# Approximate values from a learned model for materials that may not exist (not simulated directly)

compound; symmetry; case; functional; remark; result
tetragonal Ta₂Si(101) on a tetragonal CaMoO₄(001) substrate; -; -; ML-r²SCAN+rVV10 with HSE06 band edges; this method failed a lab check; electron barrier 0.5 eV
Al(001)/Ta₂B(101); -; -; ML-r²SCAN+rVV10; this method failed a lab check; work of separation 3.8 J/m²
β-AlGaO₃/β-(Al₀.₃₇₅Ga₀.₆₂₅)₂O₃ heterojunction, pseudomorphic on β-Al₀.₇₅In₀.₅Ga₀.₇₅O₃(001); -; -; an ML model of a dielectric-dependent hybrid + SOC; this method failed a lab check; electron barrier from the first layer into the second -0.3 eV
orthorhombic Sr₇CaSnPb₇F₄₈; Fdd2; F vacancy; ML-HSE; further charges may be stable; transition level above valence band (0/-1) 4.1 eV
Al6Ge5; R-3c; Si on Ge's site, in the growth that favours it most; ML-r²SCAN with HSE06 band edges; further charges may be stable; formation energy with Fermi level in mid gap 0.2 eV
orthorhombic ordered Ge₀.₅Si₀.₅N; Pna2₁; (210)-oriented surface, from the bulk band edges; ML-r²SCAN; -; ionization potential 5.6 eV
trigonal Au₂SbTe₂; P3̄m1; (101̄2)-oriented surface; ML-r²SCAN; -; surface energy 0.2 J/m²
InAlSnO5; Cc; -; ML-r²SCAN; -; shear modulus 74 GPa